These notes report only estimates from a machine-learned model of what the named methods would give, not calculations or measurements. Some random noise has been added.

Estimated HSE06 binding energy (positive if they attract) (between neutral defects) for Au at an interstitial site paired with Hf at an interstitial site in theta-Al2O3: 3.4 eV.
Based on estimated r²SCAN, the relaxed separation work (lower of the values for leaving the impurity on the film or on the substrate) for the iron (110)/PtCoO2 (11-20) (delafossite structure) stack with an amount of S equivalent to 2/3 ML between the layers (remark: not checked against measurements) is estimated at about 0.7 J m-2.
Using estimated r²SCAN, we find that the separation energy per unit area (after relaxation, impurity kept on the side that minimizes the energy) for an interface holding S at a dose of 9.2e14 cm^-2 between rhenium (0001) and magnesium oxide (110) (rock salt structure) (remark: not checked against measurements) is 0.6 J m-2.
For a defect pair of interstitial vanadium and a W-on-Ge substitution in zinc-blende Si0.5Ge0.5 (an ordered alloy), we find the estimated HSE06 complex binding energy for neutral pair from neutral constituents (isolated defects minus complex) to be 2.2 eV.
For a system consisting of a complex of Ge-site Sn and Ge-site S in zinc-blende Si0.5Ge0.5 (F-43m, cubic, ordered alloy), the estimated HSE06 E_bind for neutral pair from neutral constituents (> 0 is attractive) is 0.4 eV.
Question: For the Mo_i defect at the junction of zirconium monogermanide and SiGe (110) (remark: an idealized interface), what is the segregation energy (minimum dopant energy over interface sites minus its energy within the semiconductor) in estimated r²SCAN? Answer: -1.9 eV.
Using estimated r²SCAN, we find that the segregation energy per atom (most stable interface position minus a position inside the semiconductor) for B at a site normally held by Ge at the interface that germanium (001) forms with cobalt monosilicide (remark: an idealized interface) is -0.5 eV.
Question: For the tin (100)-on-V-ended vanadium aluminum carbide (0001) (211 MAX structure) interface carrying a sheet density of 1.0e15 C atoms per cm² (remark: this method has passed no lab check, and failed one on pairs that react), what is the relaxed work of adhesion in estimated r2SCAN+rVV10? Answer: 1.9 J m-2.
For an aluminum interstitial defect adjacent to strontium at a substitutional site (Al_i–Sr_C) in cubic diamond (C), the estimated HSE06 E_bind (isolated defects minus complex) for neutral pair from neutral constituents is about 6.5 eV.
This section concerns N on the Si sublattice at the junction of a-Al0.6Ti0.4O1.7 and silicon (001) (remark: an idealized interface; a learned potential made the glass), whose minimum segregation energy (interface minus semiconductor interior, at the most favourable site) in estimated r²SCAN is -1.71 eV.
The estimated HSE06 prediction for the binding energy (positive if they attract) (between neutral defects) of a vacancy of Ge next to Au on Ge's site in alpha-quartz GeO2 (P3121) is about 3.5 eV.
Estimated HSE06 binding energy (positive if they attract) (between neutral defects) for O-site H neighboring Zr-site La in ordered Hf0.5Zr0.5O2 (Pc, ordered alloy structure): 0.65 eV.
For the binding energy Eb for neutral defects (energy cost of separating the pair) of Br_S-Vac_S in 2H-MoS2 (P63/mmc, #194), estimated HSE06 yields 0.7 eV.
